fwiw the ML-estimated band gap of orthorhombic KBr3N2O13 (Ima2) is 4.16 eV
fwiw the ML-estimated CTE of LiP2O4 is 23.4 10⁻⁶ K⁻¹
fwiw the ML-estimated melting temperature T_m of KSb5 is 496 kelvin
fwiw the ML-estimated work function of Si2SnS5 is 4.86 eV